Calculated results with some random noise added

Q: What does approximate HSE06 give for the Be-Ca pair (Be<sub>Ga</sub>–Ca<sub>Ga</sub>) in β-Ga<sub>2</sub>O<sub>3</sub>?
A: The (−/0) thermodynamic transition level below the conduction band edge is 3 eV.